compound, symmetry, system, functional, remark, result
Ni₅InBi, "P4/mmm, no. 123", -, ML-r2SCAN, -, resistivity times mean free path 19.3 ×10⁻¹⁶ Ω m²
Au5InSn, P4/mmm, -, ML-r2SCAN, -, highest plasma frequency 7.64 eV
Sr₂Y₆Zn₉Si₂₇Pt₄, "P3m1, no. 156", -, ML-r2SCAN, -, daylight through a 10 nm film 21.3 %
NiAl(110)/Mo₂N(101), -, -, ML-r²SCAN+rVV10, this method failed a lab check, work of adhesion (at most twice the metal's surface energy) 3.10 J/m²
ScIr₃Al₂, "P6/mmm, no. 191", -, ML-r2SCAN, -, sunlight absorbed by an opaque piece 35.6 %
NdOF, "Pmmn, no. 59", -, ML-r²SCAN+rVV10, -, electron density of states mass 1.17 m_e
BaNaScS₃, "Cmcm, no. 63", -, ML-DD-r²SCANH with spin-orbit coupling, -, excess of the least direct gap over the band gap by DD-r2SCANH 0.256 eV
V3O, P-31c, "neutral O vacancy, O-rich", ML-r2SCAN, -, change of net moment 0.01 μB